Within ML-r2SCAN, a neutral vacant oxygen site in rhombohedral Pb₄PtRu₃O₁₄ in R3̄m (μ_O at the O-rich limit) is found to have a formation enthalpy of 0.26 eV.
Al(001) on Mg2SiO4(100) (olivine structure) was studied in ML-r2SCAN+rVV10 with HSE06 band edges, where its Schottky barrier height for electrons equals 2.71 eV.
A rhodium substitutional on oxygen in natrotantite (Na₂Ta₄O₁₁) (optimal growth conditions for forming the defect) was studied in ML-r2SCAN with HSE06 band edges (remark: further charges may be stable), where its formation energy ΔEf with the Fermi level at the center of the bandgap equals 1.87 eV.
Within ML-r2SCAN+D3, amorphous S-Ge-Si-Sb-Se (26 at.% Ge, 13 at.% Si, 8 at.% Sb and 8 at.% Se, balance S) (remark: a learned potential made the glass) is found to have an energy of formation per atom of -0.31 eV per atom.
Within ML-r2SCAN+rVV10, tetragonal Ca₈Bi₄H₂O in I4/mmm is found to have an effective mass of electrons of 0.50 mₑ.
Within ML-r2SCAN+rVV10, orthorhombic K₃In₃AsP₃ in Pnna is found to have an effective mass of electrons of 0.161 mₑ.
FeTa2S6 in P1 was studied in ML-r2SCAN and r2SCAN+rVV10, where its optical permittivity ε_opt equals 12.0.
monoclinic ordered Sr₄Ta₁.₅Nb₁.₅VO₁₂ in C2/m was studied in ML-r2SCAN, where its rigidity modulus equals 94 GPa.
the Al(Ru) alloy at 850 K was studied in ML-r2SCAN, where its segregation free energy at grain boundaries (ΔF_seg) equals -0.47 eV.
Within ML-r2SCAN+rVV10 with HSE06 band edges, a silver substitutional on lead in monoclinic Pb₂Ti₃O₈ in C2/m (optimal growth conditions for forming the defect) (remark: further charges may be stable) is found to have a formation energy ΔEf with the Fermi level at the center of the bandgap of 0.21 eV.
A neutral vacant nickel site in orthorhombic Ni₂Pd₄GaGe₅ in Pmc2₁ (μ_Ni at the Ni-rich limit) was studied in ML-r2SCAN, where its formation enthalpy equals 1.37 eV.
cubic Rh₅Cu₅B₂ in F4̄3m was studied in ML-r2SCAN, where its bulk elastic modulus equals 217 GPa.
Within ML-r2SCAN+rVV10, tetragonal YScAg₂S₄ in I4̄2d (temperature: 300) is found to have a Tr(κL)/3 of the isotopically pure material at 300 K (BTE, r2SCAN functional) of 0.60 W m⁻¹ K⁻¹.
Within ML-r2SCAN, rhombohedral CsSrTiTaO₆ in R3̄m is found to have an optical dielectric constant calculated with r2SCAN of 4.68.
Within ML-r2SCAN+rVV10 with HSE06 band edges, the TiSi₂(010) (Fddd)/MgF₂(110) interface (remark: this method failed a lab check) is found to have a Schottky barrier height for electrons of 2.43 eV.
β-Ga₂O₃/β-Ga₁.₇₅Al₀.₂₅O₃, pseudomorphic on β-Al₁.₅In₀.₅O₃(001) was studied in an ML model of a dielectric-dependent hybrid + spin-orbit coupling (remark: this method failed a lab check), where its CBM of β-Al₀.₂₅Ga₁.₇₅O₃ relative to β-Ga₂O₃ equals 0.19 eV.
Within ML-r2SCAN+rVV10, the ScAgP₂S₆ homobilayer (remark: this method failed a lab check) is found to have a work of separation W_sep of 0.242 J/m^2.
Within ML-r2SCAN, tetragonal La₂Cu₃GaSn₄ in P4̄m2 is found to have an estimated Eg of 0.00 eV.
Within ML-r2SCAN with HSE06 band edges, V3Pd on 6H-SiC(0001) (remark: this method failed a lab check) is found to have a Schottky barrier height for electrons of 0.73 eV.
C2/m Ni3Sn4(100) on C2/c Nb2O5(100) was studied in ML-r2SCAN+rVV10 with HSE06 band edges (remark: this method failed a lab check), where its Schottky barrier height for electrons equals 0.33 eV.
A neutral vacant hafnium site in orthorhombic hafnium monoboride in Cmcm (μ_Hf at the Hf-rich limit) was studied in ML-r2SCAN, where its formation enthalpy equals 4.87 eV.
A dilute Zr solute in W in Im-3m was studied in ML-r2SCAN, where its ΔH_sol (elemental solute reference) equals 0.12 eV.
monolayer PdSe2 on Ag(100) was studied in ML-r2SCAN+rVV10, where its ideal work of separation (unrelaxed) equals 1.00 J/m^2.
Within ML-r2SCAN+rVV10, amorphous H-Ta-N-C (24 at.% Ta, 13 at.% N and 12 at.% C, balance H, 2.322 g/cc) (remark: a learned potential made the glass) is found to have a ΔE_form of -0.32 eV per atom.